formula & space group & method & cohesive energy [eV per atom] \\
\hline
C$_7$H$_{13}$TiO$_2$S$_2$ & P2$_1$, no. 4 & ML-r2SCAN+rVV10 & 4.4 \\
TiAuZn$_2$ & P4/mmm, no. 123 & ML-r²SCAN & 3.1 \\
Cs$_6$GeBr$_8$ & Fm$\bar{3}$m, no. 225 & ML-r2SCAN+rVV10 & 3.1 \\
Ge2Au6Sn & C2/m & ML-r²SCAN & 3.4 \\
Ca3RhBi3 & R-3m & ML-r²SCAN & 3.4 \\
Zn3Ga9O16 & P-4m2 & ML-r²SCAN & 4.6 \\
Si$_2$NiB$_3$Ir$_7$Pt & P4mm, no. 99 & ML-r²SCAN & 6.7 \\
TiNi2Mo & P63/mmc & ML-r²SCAN & 5.2 \\
Sc$_3$In$_3$N$_2$O$_2$F$_{20}$ & P1, no. 1 & ML-r²SCAN & 4.6 \\
RbVTe$_2$ & C2/c, no. 15 & ML-r2SCAN+rVV10 & 3.5 \\
Na$_3$AgGeTa$_2$TeO$_{12}$ & C2, no. 5 & ML-r²SCAN & 5.2 \\
H3GeP2 & P63/mmc & ML-r²SCAN & 2.9 \\